* Ac(SH)Cl2 (space group P21/m): ML-r2SCAN+rVV10 hole effective mass 1.94 m_0
* Al2In3Si6Ge4As3 (space group Imm2): ML-HSE06 predicted bandgap 1.11 eV
* yttrium magnesium oxide (Y4MgO6) (space group P-3, #147): ML-r2SCAN+U ΔHf -3.45 eV atom⁻¹
* Mg2CdAsP (space group Cmc21, #36): ML-r2SCAN ΔHf -0.58 eV atom⁻¹
* MnGa2WO8 (space group Cmmm), at 300 K: ML-r2SCAN+U lattice thermal conductivity κl in the absence of isotopic disorder 8.1 W/(m·K)
* scandium aluminum antimonide (ScAlSb2) (space group I-42d, #122), migration of the aluminum vacancy, ion charge: 3, path: the easiest: ML-r2SCAN+rVV10 on a learned potential's paths migration energy barrier 0.79 eV
* HoP (space group I41/amd), (116) surface: ML-r2SCAN+rVV10 surface energy 1.14 J/m²
* WSe2 monolayer/VSe2: ML-r2SCAN+rVV10 with HSE06 band edges (remark: this method failed a lab check) n-type barrier height 1.56 eV
* Pd5B2 on Ge(110): ML-r2SCAN interfacial energy per unit area (γ_int) 0.21 J/m²
* amorphous Zn0.64Mg0.36O: ML-r2SCAN+rVV10 (remark: a learned potential made the glass) E 98 GPa
* P42/mnm V8N(100) on P21/c LaTaO4(100): ML-r2SCAN+rVV10 (remark: this method failed a lab check) interfacial work of separation 1.99 J/m²
* film of NbAs(101) (I41md) on BP(110) (F-43m): ML-r2SCAN+rVV10 (remark: this method failed a lab check) interfacial work of separation 2.22 J/m²
* YZnAsTe (space group P4/nmm), Y vacancy: ML-r2SCAN with HSE06 band edges (remark: further charges may be stable) (0/-) level relative to the valence band maximum 0.04 eV
* manganese silver phosphide (Mn2AgP9) (space group P4/mmm, #123), (111)-oriented surface: ML-r2SCAN E_vac − EF 4.89 eV
* PtS2 monolayer/As(0001): ML-r2SCAN+rVV10 with HSE06 band edges (remark: this method failed a lab check) n-type barrier height 0.43 eV
* Cd3W on amorphous Al2O3: ML-r2SCAN (remark: a learned potential made the glass) unrelaxed W_sep 0.62 J/m²